Surrogate-model predictions

Fe(110) on Ta2O5(100) (B-type pentoxide structure) by ML-r2SCAN+rVV10 (remark: this method failed a lab check: a work of adhesion's change between two substrates) => work of separation W_sep 1.62 J/m²
orthorhombic BaAg2(011)/tetragonal Mo5Ge3(101) interface by ML-r2SCAN+rVV10 => work of separation W_sep 1.76 J/m²
Fm-3m LaSb(100) on P6/mmm ZrB2(0001) by ML-r2SCAN+rVV10 => work of separation W_sep 2.26 J/m²
monoclinic Ta2Te3(20-1)/tetragonal Ba2OTe(001) interface by ML-r2SCAN+rVV10 (remark: this method failed a lab check: work of separation) => work of separation W_sep 0.36 J/m²
hexagonal PdTe(10-10)/cubic Ag(100) interface by ML-r2SCAN+rVV10 => work of separation W_sep 1.46 J/m²
cubic Au(111)/tetragonal BaS3(101) interface by ML-r2SCAN+rVV10 (remark: this method failed a lab check: work of separation) => work of separation W_sep 0.86 J/m²
Im-3m Li(111) on Pbam Y4C5(010) by ML-r2SCAN+rVV10 => work of separation W_sep 2.16 J/m²
tetragonal IrO2(101)/orthorhombic PtGe(011) interface by ML-r2SCAN+rVV10 => work of separation W_sep 1.65 J/m²